| crystal | symmetry | method | interband ε2 (1.5 eV) |
|---|---|---|---|
| LaPtCuLi2 | I-4m2 | ML-DFT-r2SCAN | 16.8 |
| Y4MnIn | C2/c | ML-DFT-r2SCAN | 20.7 |
| monoclinic Ca3IrSc2 | C2/m | ML-DFT-r2SCAN | 15.0 |
| hexagonal Y3Al4ZnHgPt4 | P6_3/mmc | ML-DFT-r2SCAN | 18.8 |
| tetragonal Mg2Ag9Ga | P4/mmm | ML-DFT-r2SCAN | 4.75 |
| rhombohedral HfZr2C | R-3m | ML-DFT-r2SCAN | 19.2 |
| tetragonal ordered Mo0.5W0.5Rh | P4/mmm | ML-DFT-r2SCAN | 42.4 |
| trigonal Ca2Cu3SiPd12 | P-31m | ML-DFT-r2SCAN | 24.2 |
| Gd6Ga2OAs | Fm-3m | ML-r2SCAN+rVV10 | 24.5 |
| Ni5GeSb | P4/mmm | ML-DFT-r2SCAN | 30.9 |
| Rh2AuP | Pmc21 | ML-DFT-r2SCAN | 24.4 |
| rhombohedral Ti2AlPdAu7 | R3m | ML-DFT-r2SCAN | 24.6 |
| trigonal TaPd4Ga3 | P-3 | ML-DFT-r2SCAN | 26.1 |
| LiMnZn6 | P4/mmm | ML-DFT-r2SCAN | 28.2 |
| Rb2PdPt4Sn3 | P-4m2 | ML-DFT-r2SCAN | 14.9 |
| hexagonal HfCo3Ga2 | P6/mmm | ML-DFT-r2SCAN | 26.2 |